Predictions of a model fitted to DFT for materials that may not exist

the Si3Ge(210) (P-4m2) [diamond structure (310)]/YAlO3(100) (Pnma) interface was studied in ML-r2SCAN+rVV10 (remark: this method failed a lab check), where its ideal work of separation (W_sep) equals 1.59 J/m2.
Within ML-r2SCAN+rVV10, P63/mmc Re(10-11) on Fd-3m YNi2(111) (remark: this method failed a lab check) is found to have an ideal work of separation (W_sep) of 4.22 J/m2.
Within ML-r2SCAN+rVV10, the C(100) (Fd-3m)/Al2O3(01-12) (R-3c) interface (remark: this method failed a lab check) is found to have an ideal work of separation (W_sep) of 2.40 J/m2.
the Cs(100) (Im-3m)/OsAs2(101) (Pnnm) interface was studied in ML-r2SCAN+rVV10 (remark: this method failed a lab check), where its ideal work of separation (W_sep) equals 1.13 J/m2.
the InGaAs2(100) (P-4m2) [zincblende (110)]/Ba3As14(010) (P2_1/c) interface was studied in ML-r2SCAN+rVV10 (remark: this method failed a lab check), where its ideal work of separation (W_sep) equals 0.54 J/m2.
Within ML-r2SCAN+rVV10, the V3B2(100) (P4/mbm)/Au(111) (Fm-3m) interface (remark: this method failed a lab check) is found to have an ideal work of separation (W_sep) of 3.61 J/m2.
C2/m NbTe2(20-1) on Pm-3m SrHg(100), fit 4 was studied in ML-r2SCAN+rVV10 (remark: this method failed a lab check), where its ideal work of separation (W_sep) equals 1.34 J/m2.
the AlInAs2(112) (P-4m2) [zincblende (110)]/Cu2O(110) (Pn-3m) interface, fit 3 was studied in ML-r2SCAN+rVV10 (remark: this method failed a lab check), where its ideal work of separation (W_sep) equals 1.38 J/m2.
Within ML-r2SCAN+rVV10, C2/m Nb2Se(100) on P-43m Cu3VSe4(110), fit 2 (remark: this method failed a lab check) is found to have an ideal work of separation (W_sep) of 1.15 J/m2.
the W5Si3(101) (I4/mcm)/IrSb3(110) (Im-3) interface was studied in ML-r2SCAN+rVV10 (remark: this method failed a lab check), where its ideal work of separation (W_sep) equals 2.83 J/m2.
Within ML-r2SCAN+rVV10, I4/mcm Ir3Si(110) on Fm-3m Cu(110), fit 3 (remark: this method failed a lab check) is found to have an ideal work of separation (W_sep) of 4.49 J/m2.
Within ML-r2SCAN+rVV10, the Ta2N(10-10) (P-31m)/Ca2Al2O5(110) (Ima2) interface (remark: this method failed a lab check) is found to have an ideal work of separation (W_sep) of 2.23 J/m2.